Machine-learning estimates, not calculations

a ThIr5(10-10) (P6/mmm)/LaCu2(10-11) (P6/mmm) junction was studied in estimated r2SCAN+rVV10, where its work of separation equals 3.8 J/m².